Estimates for ideal, clean interfaces

| Formula | Theory | Work of separation [J/m²] |
|---|---|---|
| L12 ScRh3(111)/cubic LaSn3(110) | surrogate r²SCAN+rVV10 | 2.81 |
| P6/mmm NdGa2(0001) on P-421c Pd4Se(001) | surrogate r²SCAN+rVV10 | 3.85 |